A fitted model's guesses for possibly hypothetical materials:

The (321) surface plane of La12Ni6Zn (Im-3) was studied in ML-r2SCAN, where its WF equals 2.78 eV.
The (0001) surface plane of KAu4As2 (R-3m) was studied in an ML model of the study of adsorption in HSE06+D4 (starting from r2SCAN+rVV10's structures), where its ΔE_ads(CO) at the HSE06-D4 level equals -0.36 eV.
Within ML-r2SCAN+rVV10, the ε-TaN-type TaN(11−20)–Cd(0001) interface (remark: this method failed a lab check) is found to have an interfacial cleavage energy of 0.96 J/m2.
Within ML-r2SCAN, a V_Ba^× center in BaIn4O7 (Pmn21) (Ba-rich) is found to have an energy of formation of 9.95 eV.
FeTl2ThCl8 (P1) was studied in ML-r2SCAN+rVV10, where its predicted E_g equals 1.42 eV.
glassy Si0.79Mg0.09Y0.06Al0.06O1.35N0.34 was studied in ML-r2SCAN+rVV10 (remark: a learned potential made the glass), where its density equals 2.75 g/cc.
Within ML-r2SCAN+rVV10, glassy Hf0.62Zr0.38O1.48N0.35 (remark: a learned potential made the glass) is found to have an elastic modulus of 153 GPa.
Within ML-r2SCAN+rVV10, glassy Si0.55Sc0.45O1.52N0.17 (remark: a learned potential made the glass) is found to have an elastic modulus of 101 GPa.